Crystal; Space group; System; Theory; Remark; Result
Ge₀.₇₈₁₂₅Si₀.₂₁₈₇₅/Al₀.₅In₀.₅As heterojunction on a (001) GaAs₀.₅Sb₀.₅ substrate; -; -; ML-HSE06 with spin–orbit coupling; this method failed a lab check; ΔE_c (In₀.₅Al₀.₅As relative to Si₀.₂₁₈₇₅Ge₀.₇₈₁₂₅) 0.3 eV
Cs₃P₂I₉; P3̄m1; -; ML-r²SCAN+rVV10; -; effective mass of a hole (m*_h) 0.8 m0
Zr₄SiGeN₈; Fd3̄m; -; ML-r²SCAN+rVV10; -; G 143 GPa
Nb2VC2; C2/c; (22-1) surface; ML-DFT (r2SCAN); -; work function φ 4.0 eV